Surrogate-model predictions

crystal; method; remark; work of separation (WoS) [J/m²]
F-43m GaP(110) on P-31m BaSb2O6(10-11); surrogate r²SCAN+rVV10; -; 0.94
P63/mmc MnAs(10-10) on P63/mmc SrAgP(0001); surrogate r²SCAN+rVV10; this method failed a lab check: work of separation; 0.94
P6/mmm YCu5(10-10) on I4/mmm TiAl3(112); surrogate r²SCAN+rVV10; -; 2.74
P6/mmm LaGa2 (0001) with a Pm-3m TbMg (100) overlayer; surrogate r²SCAN+rVV10; -; 2.47
P42/mnm SnO2 (100) with a Pnma P2O5 (100) overlayer; surrogate r²SCAN+rVV10; -; 0.24
P63/mmc InGaO3 (0001) with a F-43m BP (111)B overlayer; surrogate r²SCAN+rVV10; -; 2.83
Pm-3n Nb3Sn (100) with a Fm-3m Co (111) overlayer; surrogate r²SCAN+rVV10; -; 3.59
Cc Cu2SnS3 (010) with an I4/mmm WSi2 (101) overlayer; surrogate r²SCAN+rVV10; this method failed a lab check: work of separation; 1.85